Neither calculated nor measured, every value below is a machine-learned model's estimate of what the named method would find. Some random noise has been added.

The pair binding energy (energy of the isolated neutral defects minus that of the neutral pair) obtained with estimated HSE06 for the nearest-neighbour pair of Na at an interstitial site and the Ta interstitial in Si (Fd-3m) is 1.0 eV.
According to estimated HSE06, the pair binding energy (energy of the isolated neutral defects minus that of the neutral pair) for an interstitial Ru atom and the S_i defect on neighbouring sites in SiGe, ordered as zinc blende (the real alloy is random) equals about 0.9 eV.
The estimated HSE06 value of the defect-pair binding energy for a defect pair in Si with Ta occupying one Si site next to F at an interstitial site (remark: all defects neutral) is about 1.9 eV.
Note that the estimated HSE06 capture energy (drop in energy on adding one neutral interstitial to the neutral cluster) for interstitial Sc trapped by a cluster of two C substituted next to a vacancy in silicon is 5.5 eV.
Note on an interstitial Au atom and O on the Si sublattice in adjacent positions in the SiGe (F-43m) lattice: neutral-state binding energy with estimated HSE06 is 2.3 eV.
In this work, the interstitial-to-cluster binding energy for an interstitial Cr atom attached to a vacancy decorated with four In on adjacent substitutional sites in germanium (remark: all defects neutral) at the estimated HSE06 level is about 1.90 eV.
Applied to an extra C atom between lattice sites and substitutional Sr on the Ge site in adjacent positions in the SiGe lattice, estimated HSE06 gives the association energy (energy released on pairing, with all species neutral) as about 2.0 eV.
At the estimated HSE06 level, the pairing energy (isolated neutral defects minus neutral pair, positive if bound) for O at a site normally held by Si as a nearest neighbour of an extra Fe atom between lattice sites in SiGe, ordered as zinc blende (the real alloy is random) is about 1.6 eV.
For reference, the estimated HSE06 binding energy (cost of moving the two defects far apart, all species neutral) for substitutional Sn on the Si site next to an interstitial Sc atom in SiGe, ordered as zinc blende (the real alloy is random) is 0.5 eV.
Result for interstitial Zn paired with an interstitial Ru atom at nearest-neighbour distance in SiGe, estimated HSE06 level, defect binding energy (pair and separate parts all uncharged, positive means bound): 0.70 eV.
The neutral complex binding energy that estimated HSE06 assigns to the 1NN complex of the W_i defect with a single Cr interstitial in SiGe, ordered as zinc blende (the real alloy is random) is about 0.81 eV.
The entry for a single Al interstitial paired with B substituting for Si at nearest-neighbour distance in silicon (remark: all defects neutral) records the estimated HSE06 pairwise binding energy as 1.49 eV.
Estimated HSE06 | an interstitial Ni atom trapped by a cluster of four Ge substituted next to a vacancy in silicon | trap binding energy (last interstitial only, all species neutral, positive if trapped) | about 3.0 eV
The entry for a single Ru atom replacing Ge and a single Ru interstitial side by side in SiGe (F-43m) (remark: all defects neutral) records the estimated HSE06 defect-defect binding energy as 2.1 eV.
Entry for the nearest-neighbour configuration of Ti occupying one Si site and a single Fe interstitial in silicon: estimated HSE06 neutral-pair binding energy (positive when the pair is more stable than its separate neutral parts) = about 1.46 eV.
Going by estimated HSE06, the binding energy (energy released when two neutral defects form a neutral pair) for SiGe containing an interstitial Ta atom and a single Fe atom replacing Si as nearest neighbours should be 2.4 eV.
Property: sequential binding energy (energy with which the preformed neutral cluster holds one further neutral interstitial); system: a vacancy whose nearest neighbours include two P in germanium with W at an interstitial site attached; estimated HSE06 value: about 3.5 eV.
For reference, the estimated HSE06 pair binding energy (energy of the isolated neutral defects minus that of the neutral pair) for one Cu atom in place of a host Si atom adjacent to the Cu interstitial in silicon is 2.16 eV.
